Predictions of a model fitted to DFT.

Calculations on orthorhombic SrLaSi₃Pt₄ in Cmc2₁, orthorhombic with ML-r²SCAN yield an estimated band gap with spin-orbit coupling of 0.00 eV.